Estimates for ideal, clean interfaces

[ML-estimated r²SCAN+rVV10] Cu(111) (Fm-3m)/LaCd(100) (Pm-3m): ideal work of separation = 2.55 J/m^2
[ML-estimated r²SCAN+rVV10] Fm-3m Ir(100) on P42/n Zr3Si(100): ideal work of separation = 5.76 J/m^2
[ML-estimated r²SCAN+rVV10] ScB₂(10-11) (P6/mmm)/Mg(0001) (P6₃/mmc): ideal work of separation = 1.95 J/m^2
[ML-estimated r²SCAN+rVV10] Ba₃SnO(100) (Pm-3m)/TiTc(110) (Pm-3m): ideal work of separation = 2.05 J/m^2
[ML-estimated r²SCAN+rVV10] Pnma Cr3C(011) on I4/mmm TiAl3(112): ideal work of separation = 4.6 J/m^2
[ML-estimated r²SCAN+rVV10] NbRu(101) (P4/mmm)/Ni₃C(10-14) (R-3c): ideal work of separation = 4.42 J/m^2
[ML-estimated r²SCAN+rVV10] PtSi(100) (Pnma)/LaMg₂(100) (Fd-3m): ideal work of separation = 3.05 J/m^2
[ML-estimated r²SCAN+rVV10] Ta(110) (Im-3m)/PtAl(110) (P2₁3): ideal work of separation = 4.13 J/m^2
[ML-estimated r²SCAN+rVV10] C2/m Sc2Si2O7(110) on I-42d AgInS2(101): ideal work of separation = 0.43 J/m^2
[ML-estimated r²SCAN+rVV10] Fe(100) (Im-3m)/PtGeSe(010) (Pca2₁) (remark: this method failed a lab check: work of separation): ideal work of separation = 1.93 J/m^2
[ML-estimated r²SCAN+rVV10] Cd(0001)/SrO-terminated cubic perovskite-structured SrTiO₃(001) (remark: this method failed a lab check: a work of adhesion's change between two substrates): ideal work of separation = 0.59 J/m^2
[ML-estimated r²SCAN+rVV10] Pnma CoB(210) on Pnnm NiSb2(010): ideal work of separation = 1.88 J/m^2